ML estimates

With ML-r2SCAN, we obtain for Hf2TiNb2VPd2 (space group Pn-3) a predicted band gap including spin-orbit coupling of 0.00 eV.
With ML-r2SCAN, we obtain for Mg2Sc3TiS8 (space group R-3m) a c-axis electron effective mass of 1.05 m₀.
With ML-r²SCAN shifted to the HSE06 gap, we obtain for Rb2SrUTe4 (space group P2/m) a predicted absorption threshold measured from the band-gap energy of 0.424 eV.
With ML-r²SCAN shifted to the HSE06 gap, we obtain for SbInTa2O8 (space group P-1) a predicted absorption threshold measured from the band-gap energy of 0.158 eV.
Calculations on BiGa2OF7 (space group Imm2) with ML-r²SCAN shifted to the HSE06 gap yield a long-wavelength Δn of 0.036.
Calculations on Y2Si2Se (space group R-3m) with ML-r2SCAN yield an elastic modulus c12 of 54 GPa.
Calculations on the ScAl3(100) (Pm-3m)/V3B4(110) (Immm) interface with ML-r²SCAN+rVV10 yield a minimum interfacial distance of 2.19 Å.
Calculations on FeNiZn4Al2 (space group R-3m) with ML-r2SCAN yield a transport spin polarization Pt of 42 %.